# Estimates from a network trained on simulations for known or invented materials (not calculations)

Na15CaAl4O9F11 (R3m) / ML-DFT (r2SCAN) / energy of formation -2.8 eV per atom
In5AsP4 (P-4m2) / ML-DFT (r2SCAN) / predicted band gap 0.8 eV
ON2 (Pa-3), V_O / ML-hybrid DFT (HSE06) (remark: further charges may be stable) / transition level above valence band (0/-1) 5.2 eV
GaMnLa3S7 (P63) / ML-DFT (r2SCAN) / energy of formation -2.0 eV per atom
Ni3Cr3TeSO16 (P6422) / ML-r2SCAN+U / mean electron mass 10 electron masses
amorphous Si51Nb49 oxide / ML-r2SCAN+rVV10 (remark: a learned potential made the glass) / density 3.2 g/cm³
In0.9375Al0.0625As/Al0.5Ga0.5As0.5625Sb0.4375 on InP(001) / ML-HSE06+SOC (remark: this method failed a lab check) / electron barrier from the first layer into the second 1.0 eV
Ni2InYK (Cm) / ML-DFT (r2SCAN) / mean linear thermal expansion at 300 K 18 ppm/K
4H-SiC covered by amorphous In0.7Lu0.3O0.91N0.39 / ML-r2SCAN with hybrid band edges (remark: a learned potential made the glass; this method failed a lab check) / electron barrier -1.8 eV
La3HfP2Au2Se12 (Pc) / ML-r2SCAN+rVV10 / bulk modulus 44 GPa
amorphous hafnium lanthanum silicon oxide (La/(Hf+La+Si) = 0.09, Si/(Hf+La+Si) = 0.07) / ML-DFT (r2SCAN) (remark: a learned potential made the glass) / static dielectric constant 18
AlxGa1−xAs (x = 0.5625)–Al0.4375Ga0.5625As0.5625P0.4375 heterointerface, coherently strained to (001)-oriented GaAs / ML-HSE06+SOC (remark: this method failed a lab check) / electron barrier from the first layer into the second -0.2 eV
CaBa2TeS3O3 (R-3), La_Ba, in the growth limit that most favours this defect / ML-r2SCAN with HSE06 band edges (remark: further charges may be stable) / formation energy with Fermi level in mid gap 0.6 eV
Ca2PbTiO6 (P3m1) / ML-DFT (r2SCAN) / hole mass 2.9 m_e
NaMgAl3As4 (P-43m) / ML-r2SCAN+rVV10 / energy of formation -0.6 eV per atom
a-Ag–Ge–As–S (2 at.% Ag, 29 at.% Ge, 13 at.% As and 56 at.% S) / ML-r2SCAN with HSE06's shift (remark: a learned potential made the glass; this method failed a lab check) / predicted Tauc gap 1.8 eV